ML estimates for materials that may not exist.

When the scandium aluminum silver arsenide Sc3Al4Ag24As6 (R-3) is calculated with ML-DFT (r2SCAN), the reflectivity at 650 nm is 60 %.